formula	symmetry	case	method	remark	result
Sr2Ra3F10	#166	-	ML-DFT-HSE06	-	estimated Eg^SOC 8.2 eV
Zn2V2Ba4P4O21	#14	-	ML-DFT-HSE06	-	αe 43 Å³ per formula unit
InGa3N4	#6	V_N⁰ center	ML-DFT-r2SCAN	-	change in net magnetic moment per vacancy 0.01 μB
LiNi3Te2	#139	-	ML-DFT-r2SCAN	-	spin polarization P of the electric current 24 %
Rh12Sc2Si7	#147	-	ML-DFT-r2SCAN	-	lowest plasmon energy 20 eV
ReTa4Cs5OF28(001) slab	#1	from the bulk band edges	ML-r2SCAN+rVV10	-	EA 4.6 eV
V3Mg	#187	-	ML-DFT-r2SCAN	-	free-carrier plasma energy without interband screening 3.3 eV
HoGa2AlO6	Pna21	-	ML-PBE0	-	mass per unit volume 6.7 g/cm3
V(110)/La-terminated La2SiO5(010) (X1 oxyorthosilicate structure)	-	-	ML-r2SCAN+rVV10	this method failed a lab check	contact angle 115 degrees
TaRhIrAl	I-4m2	-	ML-DFT-r2SCAN	-	reflectance at 450 nm 52 %
CsBi4C6Br4O8	P212121	-	ML-DFT-r2SCAN	-	Debye temperature 156 K
RuSnGa2O6	#5	-	ML-r2SCAN+U shifted to the HSE06 gap	-	double refraction for 589 nm light 0.25